Within ML-r²SCAN+rVV10, LaHg3Bi4Sb4Pd2 (P2, No. 3) is found to have an incompressibility of 62 GPa. Within ML-DFT-r2SCAN, LaMgRuFe (Pm-3m, No. 221) is found to have an incompressibility of 80 GPa.